Formula & Symmetry & Theory & Mean electron mass [electron masses] \\
\hline
orthorhombic PrCs$_{2}$F$_{5}$ & Pnma & ML-r2SCAN+rVV10 & 0.60 \\
monoclinic WZn$_{2}$O$_{5}$ & C2 & ML-r2SCAN & 1.45 \\
rhombohedral RuAg$_{8}$Co$_{3}$Na$_{4}$F$_{24}$ & R$\bar{3}$ & ML-r2SCAN & 20.1 \\
tetragonal BPC$_{2}$ & I$\bar{4}$2d & ML-r2SCAN & 0.36 \\
hexagonal FrScSn$_{2}$O$_{6}$ & P6$_{3}$/m & ML-r2SCAN & 0.41 \\
rhombohedral ordered Mg$_{0.5}$Zn$_{0.5}$Si$_{0.5}$Sn$_{0.5}$O$_{3}$ & R3c & ML-HSE06 with spin-orbit coupling where it matters, over all directions & 0.35 \\
rhombohedral TiPdF$_{6}$ & R$\bar{3}$ & ML-r2SCAN & 18.1 \\
Tl2Ti2O7 & C2/m & ML-r2SCAN & 0.60 \\